orthorhombic Ag8RuPd2 (Immm); ML-DFT-r2SCAN; mean interband ε2 from 800 to 2500 nm 44.3
orthorhombic CoPd5CuInS2 (C222); ML-DFT-PBEsol; magnetisation 0.011 T